Machine-learning estimates, not calculations

Within estimated DFT-HSE06, the (Si_Hf–Te_O) defect complex in m-hafnia is found to have an E_bind for Si_Hf[0] + Te_O[0] -> (Si_Hf–Te_O)[0] (positive if bound) of 2.26 eV.